Estimates, from a fitted model

For each compound: ML-estimated band gap [eV]; ML-estimated formation enthalpy [eV/at.]; ML-estimated modulus of compression [GPa]; ML-estimated shear modulus [gigapascals]; ML-estimated Debye temperature [K]
Li2Hf0.94Zr0.06TeO6 4.07 -2.40 130 90 524
PbTe0.6O0.35S0.0475Se0.0025 0.65 -0.63 37 19 152
Bi1.75Sb0.25Te1.04Se1.96 0.21 -0.25 43 21 174
InSbS3 1.68 -0.50 35 18 218
AlGaAg2S4 3.00 -0.78 69 21 264
Be2GeSe4 2.09 -0.68 54 33 314
Li3Y2(BO3)3 6.44 -3.05 90 50 546
Cs0.95Tl0.05TeBr3 1.85 -1.08 12 6.5 118
SrEuZnSb1.94P0.06 0.48 -0.96 39 23 200
CsAg5(PS4)2 2.61 -0.46 38 13 191
Na2H6PbW2O12 3.40 -1.57 37 18 272
Mo0.25W0.75S1.44Se0.56 1.88 -0.85 57 42 271
Cs3GaSb2 1.07 -0.55 14 6.5 114
Cd0.49Hg0.51Se 0.70 -0.46 52 15 162
NaCu2FeBr2O3 1.95 -1.17 32 17 231
Bi0.91Y0.09FeO3 2.25 -1.60 110 45 334